Learned estimates of DFT results for known or invented materials (not calculations).

With ML-r2SCAN with HSE06's shift, we obtain for Ge26As16Se58 glass (at.%) (remark: a learned potential made the glass; this method failed a lab check) an estimated Tauc band gap of 1.5 eV.
With ML-r2SCAN+rVV10, we obtain for B4H12C10N5Cl5 (P21/c) a CBM effective mass of 7 m₀.
With ML-r2SCAN+rVV10, we obtain for KCu3S2 (Pm-3m) a B0 of 34 GPa.
Calculations on (Al2O3)0.429(SrO)0.486(SiO2)0.086 glass with ML-DFT-r2SCAN (remark: a learned potential made the glass) yield a static k value of 10.
Calculations on Mg3C3Br2 (Cmcm) with ML-DFT-r2SCAN yield a CBM effective mass of 0.5 m₀.
Calculations on C49H34B9N8 glass (2.403 g/cc) with ML-r2SCAN+rVV10 (remark: a learned potential made the glass) yield a per-atom formation energy of 0.1 eV per atom.
With ML-DFT-r2SCAN, we obtain for the La-Pd-In compound LaPd5In2 (Immm) an estimated energy band gap of 0.0 eV.
Calculations on a-HfO2 with a crystalline HfNbN2 overlayer, with 4.5 O/nm² at the interface with ML-DFT-r2SCAN (remark: a learned potential made the glass; this method failed a lab check) yield an effective work function of 4.4 eV.